Estimated by a model fitted to DFT

Compound; Theory; Remark; Work of separation W_sep [J/m²]
P4/mmm BaNb4O6(001)/Cmcm SnSe(010) junction; estimated r2SCAN+rVV10; this method failed a lab check: work of separation; 1.07
Fm-3m Pt(100)/Cmcm CaPtO3(011) junction; estimated r2SCAN+rVV10; this method failed a lab check: work of separation; 2.47
P63/mmc Hf(0001)/Pm-3m NiAl(111) junction; estimated r2SCAN+rVV10; -; 4.29
I4/mmm WSi2(001)/I-42m Cu2CdGeTe4(001) junction; estimated r2SCAN+rVV10; this method failed a lab check: work of separation; 1.29
Y(0001) on VC(001) (rock salt structure); estimated r2SCAN+rVV10; this method has passed no lab check, and failed one on pairs that react; 2.86
P63/mmc Hf(0001)/Pm-3m Pd3Sn(111) junction; estimated r2SCAN+rVV10; -; 4.11
Fm-3m Ca(111) on I41md TaP(101); estimated r2SCAN+rVV10; -; 2.89
P63/mmc Sm(0001)/I41/amd TiO2(101) junction; estimated r2SCAN+rVV10; this method failed a lab check: work of separation; 2.48